Approximate values from a learned model for real and hypothetical materials.

ML-DFT (r2SCAN) gives tetragonal Ta$_{2}$Ir$_{2}$GaSb (tantalum iridium gallium antimonide) (I$\bar{4}$2d) a direction-averaged coefficient of linear thermal expansion (CLTE) at 300 K of 5.6 10⁻⁶/K. ML-DFT (r2SCAN) gives a neutral cerium-site vacancy in orthorhombic YCe$_{5}$Al$_{2}$ intermetallic (C222) (Ce-rich) a formation energy of 1.34 eV. ML-r2SCAN+rVV10 predicts that a (01$\bar{1}$1)-oriented trigonal CoSi$_{2}$Bi surface (P$\bar{3}$) has a workfunction of 4.38 eV. ML-hybrid DFT (HSE06) gives Ag vacancy in CaLaAgTe3 (P21/m) (remark: further charges may be stable) a (0/-) level relative to the valence band maximum of 0.03 eV. ML-r2SCAN+rVV10 predicts that the ScAgP$_{2}$Se$_{6}$ homobilayer (remark: this method failed a lab check) has a work of adhesion of 0.253 J/m2. ML-HSE06 with spin–orbit coupling predicts that InAs$_{0.1875}$P$_{0.8125}$/Si$_{0.78125}$Ge$_{0.21875}$, pseudomorphic on Si$_{0.375}$Ge$_{0.625}$(001) (remark: this method failed a lab check) has a valence-band edge of InAs$_{0.1875}$P$_{0.8125}$ above that of Si$_{0.78125}$Ge$_{0.21875}$ of 0.00 eV. ML-DFT (r2SCAN) predicts that tetragonal TiNiIr intermetallic (I4/m) has an E$_{form}$ of -0.64 eV atom⁻¹. ML-DFT (r2SCAN) predicts that the (10-11) surface of Sr3AlN3 (P63/m) (from the bulk band edges) has a VBM depth below vacuum of 2.30 eV. ML-r2SCAN+U predicts that the (100) surface of K3Mg2F7 (C2) has a surface formation energy of 0.48 J/m2. ML-hybrid DFT (HSE06) predicts that a (015)-oriented orthorhombic thallic fluoride surface (Pnma) (from the bulk band edges) has a VBM depth below vacuum of 11.14 eV. ML-r2SCAN+rVV10 with HSE06 band edges gives F-43m BeS(110) on Cmcm Ta3N5(110) a valence-band edge of BeS above that of Ta$_{3}$N$_{5}$ of 0.02 eV. ML-r2SCAN with HSE06 band edges predicts that O vacancy in ZnO (P42/mnm) (in the growth that favours it most) (remark: further charges may be stable) has a midgap formation energy of 0.28 eV.